A machine-learned model estimated all of the following values to approximate the stated functional; they are not calculations or measurements. Some random noise has been added.

The value we adopt for the surrogate r2SCAN segregation energy per dopant atom of one Al atom in an interstitial position at an interface site in the BaSi (relaxed from COD 2311051)/Si(001) stack (remark: an idealized interface) is about -2.52 eV.
For Bi(0001) on MoN-ended δ-MoN-type MoN(11-20) with 13.4 atoms/nm² of B between them (remark: not checked against measurements), the work of separation (relaxed, with the impurity staying on whichever surface gives the lower energy) at the surrogate r2SCAN level of theory is about 0.52 J/m2.
The work of separation after relaxation that surrogate r2SCAN assigns to the Mo(110)-on-Sr-ended orthorhombic perovskite-type SrHfO3(101) interface carrying O impurities at 3.0e14 cm⁻² (remark: not checked against measurements) is 0.7 J/m².
For a single Ba atom replacing Si as a nearest neighbour of Co on the Ge sublattice in SiGe, ordered as zinc blende (the real alloy is random), the pairing energy (isolated neutral defects minus neutral pair, positive if bound) at the surrogate HSE06 level of theory is 1.41 eV.
